Compound, Symmetry, System, Method, Remark, Result
junction between GaSb0.625As0.375 and Al0.625Ga0.375As0.5625Sb0.4375 (substrate: In0.25Ga0.75As(001)), -, -, ML-HSE06+SOC, this method failed a lab check, conduction band discontinuity ΔE_c (positive if higher in Al0.625Ga0.375As0.5625Sb0.4375) 0.2 eV
orthorhombic La2Ga5Ge4, Pnna, -, "ML-r2SCAN, quasi-harmonic to first order", -, mean linear thermal expansion coefficient at room temperature from r2SCAN 14 ×10⁻⁶ K⁻¹
tetragonal Sr3Sc2O5Br2, I4/mmm, -, ML-r2SCAN+rVV10, -, effective mass of holes 1.7 m_0
a-Al2O3 with a Ta3Be metal gate, -, -, ML-DFT (r2SCAN), a learned potential made the glass; this method failed a lab check, WF_eff 3.9 eV
NaScCd2Te4, P-3m1, -, ML-DFT (r2SCAN), -, heat of formation -0.9 eV/atom
interface between Lu5Si3 and AlGaN2(0001), -, -, ML-r2SCAN with HSE06 band edges, this method failed a lab check, electron Schottky barrier 0.9 eV
tetragonal Ca2ScIr4Cu3, P-4m2, -, ML-DFT (r2SCAN), -, plasma energy 2.9 eV
cubic potassium zinc fluoride, Pm-3m, -, ML-hybrid DFT (HSE06), -, ε_∞ 2.2
Pnma NaMgF3(010) on Cmcm Gd3NbO7(010), -, -, ML-r2SCAN+rVV10, this method failed a lab check, ideal work of separation 1.1 J m-2
a-Y0.37Ti0.31Hf0.32O1.815, -, -, ML-r2SCAN with HSE06's shift, a learned potential made the glass; this method failed a lab check, estimated E_Tauc 4.4 eV
Cs3Na2Li3Ge2O8, P21/c, -, ML-r2SCAN+U+rVV10, -, heat of formation -2.0 eV/atom
monoclinic AgSbO2(OH)2, C2/m, O vacancy (VO), ML-hybrid DFT (HSE06), further charges may be stable, trap level E_t − E_v (0/−1) 1.9 eV
Sr2Cr2Si2O8Te, R-3, (21-34) surface, ML-DFT (r2SCAN), -, E_vac − E_VBM 4.3 eV
Ni9Si, I41/a, (121) surface, ML-DFT (r2SCAN), -, work function φ 5.0 eV
triclinic La3Y3Zn2Cr3O20, P1, -, ML-r2SCANh, -, heat of formation -2.8 eV/atom
monolayer PtSe2 on Ga(010), -, -, ML-r2SCAN+rVV10, -, work per unit area to rigidly separate the interface 0.9 J m-2